Estimates, from a fitted model

For each compound: ML-estimated bulk modulus B [GPa]; ML-estimated microhardness [GPa]; ML-estimated Debye temperature θ_D [kelvin]; ML-estimated heat conductivity [W/(cm K)]
CaMn₄Cu₂O₁₁, 201 13 620 0.0443
NH₄As₄S₆Br, 16.5 1.0 200 0.0128
La₂FeReS₆, 78 3.3 290 0.0127
Ta₅Ge₃, 209 9 350 0.097
RbH2, 10.6 1.0 210 0.0261
P-1 Na₅TeH₃S₄O₁₉, 33.4 1.5 350 0.0133
TmFe4P12, 154 11 650 0.076
Si₀.₉₃Ni₀.₀₇, 101 9 560 0.249
Im-3 SrBa₃Zr₄O₁₂, 154 10 520 0.0348
Ti₂Se₃, 72 3.9 300 0.0172
Au₂Se, 51 0.66 84 0.0299
Mo₂AlC, 209 5.6 510 0.275
Cs3IrSi6N6, 74 10 350 0.0375
SmNb7O19, 179 8 440 0.0167
Li₃As₂H₃O₈, 32.5 2.2 390 0.0277
TiZrIrC, 206 9 390 0.172
TiSiO₄, 173 15 730 0.061
Sc6Si3.5N1.5, 117 9 530 0.089
NdCoS₀.₂₉₈₅O₂.₆₈₆₅, 139 7.7 400 0.0235
P6₃cm InDyO₃, 165 9 410 0.090
ErPdP, 130 5.2 290 0.0284
HgN₂, 25.9 1.6 150 0.0276
R-3c HNO₃, 14.3 0.38 280 0.0215
MoTaAlC, 209 5.0 470 0.309
In₁.₉Fe₀.₁O₃, 179 8 420 0.075
C2/m K2HfTe3, 17.7 1.0 140 0.0083
Mn₀.₉Fe₀.₁CoGe, 127 5.8 380 0.051
Ta₀.₉₈₉Nb₀.₀₁W₀.₀₀₁C₀.₉₃₂, 347 16 590 0.54
Dy₆Cd₃Ga₂Sn₂S₁₇, 65 3.3 260 0.0086
Co₂.₆Pt₀.₄In, 162 4.2 280 0.141
Bi₃As₂HSO₉, 53 2.6 240 0.0095
MnSiF₆, 25.5 2.8 390 0.0245